Surrogate-model predictions

| crystal | theory | work of separation [J/m²] |
|---|---|---|
| Fm-3m scandium antimonide (100) deposited on P6_222 niobium digermanide (0001) | ML-estimated r²SCAN+rVV10 | 1.9 |
| P6/mmm SrAg5(10-10) deposited on P4/mmm CuAu(001) | ML-estimated r²SCAN+rVV10 | 2.5 |